Surrogate-model predictions for known or invented materials

With ML-r2SCAN, we obtain for tetragonal YNiAuSn$_{2}$ (P4/nmm) an imaginary part of the interband dielectric function at 5 eV of 7.66.
Calculations on orthorhombic LaRhIn$_{2}$ (Cmcm) with ML-r2SCAN yield an imaginary part of the interband dielectric function at 5 eV of 7.60.
With ML-r2SCAN, we obtain for orthorhombic YZr$_{2}$Ir$_{6}$Ru$_{5}$ (Amm2) an imaginary part of the interband dielectric function at 5 eV of 11.3.
Calculations on hexagonal YAuCa (P6$_{3}$mc) with ML-r2SCAN yield an imaginary part of the interband dielectric function at 5 eV of 5.57.
With ML-r2SCAN+rVV10, we obtain for tetragonal LaAuCa$_{2}$ (P4/nmm) an imaginary part of the interband dielectric function at 5 eV of 4.84.
With ML-r2SCAN, we obtain for Y5Ta (Cm) an imaginary part of the interband dielectric function at 5 eV of 4.54.
With ML-r2SCAN, we obtain for orthorhombic Nb$_{4}$ZnC$_{2}$ (Cmcm) an imaginary part of the interband dielectric function at 5 eV of 10.7.
Calculations on orthorhombic ZrCu$_{6}$Sn$_{6}$ (Immm) with ML-r2SCAN yield an imaginary part of the interband dielectric function at 5 eV of 7.82.
Calculations on hexagonal ZrPd$_{5}$Sb (P6/mmm) with ML-r2SCAN yield an imaginary part of the interband dielectric function at 5 eV of 7.91.
With ML-r2SCAN, we obtain for orthorhombic HfZrGa (Imma) an imaginary part of the interband dielectric function at 5 eV of 8.6.
With ML-r2SCAN, we obtain for Nd7TiZn14CoGe15 (P-3m1) an imaginary part of the interband dielectric function at 5 eV of 9.3.
Calculations on orthorhombic Co$_{3}$Au$_{4}$Ga (Pmma) with ML-r2SCAN yield an imaginary part of the interband dielectric function at 5 eV of 6.80.